# A fitted model's guesses for materials that may not exist (not calculations)

I4/mcm CuAl2(211) deposited on Fm-3m Rb2PbCl6(111) | ML-r²SCAN+rVV10 (remark: this method failed a lab check) | work per unit area to separate the interface into two free surfaces: 1.9 J m⁻²
P-62m Pd2Si(11-21) on I41/a SrMoO4(001) | ML-r²SCAN+rVV10 (remark: this method failed a lab check) | work per unit area to separate the interface into two free surfaces: 0.7 J m⁻²
Fddd TiSi2(010) deposited on C2/m Sc2Si2O7(010) | ML-r²SCAN+rVV10 (remark: this method failed a lab check) | work per unit area to separate the interface into two free surfaces: 1.3 J m⁻²
I4/mmm Cs2HgO2(001) on F-43m SiC(110), fit 3 | ML-r²SCAN+rVV10 (remark: this method failed a lab check) | work per unit area to separate the interface into two free surfaces: 0.3 J m⁻²